Learned estimates of DFT results (not calculations)

AlCaGeO<sub>6</sub>Sm in R3, #146; ML-r2SCAN (remark: 4f levels left out); predicted E<sub>gap</sub> with SO coupling 4.98 eV
GaLa<sub>5</sub>Se<sub>4</sub> in I4/m, #87; ML-r2SCAN+rVV10; predicted E<sub>gap</sub> with SO coupling 0.00 eV
C<sub>11</sub>H<sub>13</sub>V<sub>5</sub>O<sub>5</sub> in P1, #1; ML-HSE06; predicted E<sub>gap</sub> with SO coupling 1.86 eV
C<sub>2</sub>Dy<sub>4</sub>SeTe in P-6m2, #187; ML-r2SCAN (remark: 4f levels left out); predicted E<sub>gap</sub> with SO coupling 0.00 eV
C10H8N2O2S2Al in P-1; ML-r2SCAN+rVV10; predicted E<sub>gap</sub> with SO coupling 1.98 eV
CoF<sub>3</sub>H<sub>30</sub>O<sub>6</sub>Os<sub>12</sub> in R-3, #148; ML-HSE06; predicted E<sub>gap</sub> with SO coupling 1.97 eV
In<sub>6</sub>La<sub>8</sub>Ru<sub>3</sub>Sn<sub>3</sub>Sr<sub>4</sub> in Cmme, #67; ML-HSE06; predicted E<sub>gap</sub> with SO coupling 0.00 eV
MgPt<sub>2</sub>Rh in P4/mmm, #123; ML-r2SCAN; predicted E<sub>gap</sub> with SO coupling 0.00 eV
Ca<sub>3</sub>Ga<sub>2</sub>Sb<sub>4</sub> in C2/m, #12; ML-r2SCAN+rVV10; predicted E<sub>gap</sub> with SO coupling 0.00 eV
AlCu<sub>4</sub>Ni in C2/m, #12; ML-r2SCAN; predicted E<sub>gap</sub> with SO coupling 0.00 eV
Sc6Ir5Cu in Cmmm; ML-r2SCAN; predicted E<sub>gap</sub> with SO coupling 0.00 eV
CsF<sub>2</sub>NO<sub>4</sub>S<sub>2</sub> in P2<sub>1</sub>/c, #14; ML-HSE06; predicted E<sub>gap</sub> with SO coupling 7.72 eV
CsF<sub>4</sub>Lu in Cmcm, #63; ML-HSE06; predicted E<sub>gap</sub> with SO coupling 7.85 eV
H<sub>12</sub>Rh<sub>2</sub>Sr<sub>3</sub> in P4<sub>2</sub>/m, #84; ML-HSE06; predicted E<sub>gap</sub> with SO coupling 3.94 eV
Y3Mg2Cu3Re5Rh2 in P21/m; ML-r2SCAN; predicted E<sub>gap</sub> with SO coupling 0.00 eV
AgAl<sub>5</sub>Se<sub>8</sub> in F-43m, #216; ML-HSE06; predicted E<sub>gap</sub> with SO coupling 1.41 eV